compound  space group  system  functional  remark  result
orthorhombic Cu3Sn(021)/cubic Cu3NbSe4(110), lattice match 2  -  -  ML-r2SCAN+rVV10  this method failed a lab check  ideal work of separation (W_sep) 0.91 J m⁻²
trigonal La2O2Se(01-11) contacted by hexagonal C(0001)  -  -  ML-r2SCAN+rVV10 with HSE06 band edges  this method failed a lab check  barrier height ΦBn 2.66 eV
Er2Ni2Al  Immm  -  ML-r2SCAN meta-GGA  -  elastic shear modulus 40.7 GPa
glassy Fe–Hf–Si–P (37 at.% Fe, 11 at.% Hf, 12 at.% Si and 40 at.% P)  -  -  ML-r2SCAN meta-GGA  a learned potential made the glass  mass density (ρ) 6.97 g/cc
P6/mmm YSi2(10-10) on Pm-3m SrTiO3(100)  -  -  ML-r2SCAN+rVV10 with HSE06 band edges  this method failed a lab check  barrier height ΦBn 0.32 eV
BMgIr3Zn  R3m  -  ML-r2SCAN meta-GGA  -  elastic shear modulus 94 GPa
AcCoN3  C2/m  -  ML-r2SCAN meta-GGA  -  hole eff. mass 2.52 m₀
Eu4HfTi3Cr12As20  P1  -  ML-r2SCAN meta-GGA  -  free-carrier plasma frequency 1.09 eV
BiScO3–BaTi0.75Ge0.25O3 heterointerface grown on BaSnO3(001)  -  -  an ML model of a dielectric-dependent hybrid+SOC  this method failed a lab check  hole barrier from the first layer into the second layer 0.44 eV
cubic InP(100)/trigonal SrZn2As2(10-11)  -  -  ML-r2SCAN+rVV10  this method failed a lab check  ideal work of separation (W_sep) 0.84 J m⁻²
Hf9Co6As12Ir2Rh4  Cmmm  -  ML-r2SCAN meta-GGA  -  formation energy -0.80 eV per atom
NiAl(110) on MgSiN2(100) (β-NaFeO2 structure)  -  -  ML-r2SCAN+rVV10 with HSE06 band edges  -  barrier height ΦBn 3.16 eV
TiO2(112) [I4_1/amd] contacted by δ-Ni2Si(001)  -  -  ML-r2SCAN+rVV10 with HSE06 band edges  this method failed a lab check  barrier height ΦBn 0.20 eV
Co4Ga3Ge  I4/mmm  -  ML-r2SCAN+rVV10  -  estimated band gap Eg 0.00 eV
ThAgZn  P6_3/mmc, hexagonal  Ag–Zn antisite pair, charge: 0  ML-r2SCAN meta-GGA  -  site-exchange energy for two neighboring atoms 0.01 eV
RaAuSF  Cmme  interstitial H, in the growth that favours it most  ML-r2SCAN with HSE06 band edges  further charges may be stable  midgap formation energy 2.01 eV